# ML estimates for possibly hypothetical materials

With ML-r2SCANh, we obtain for BaCa4O5 (space group C2/c) an ε(0) of 19.7.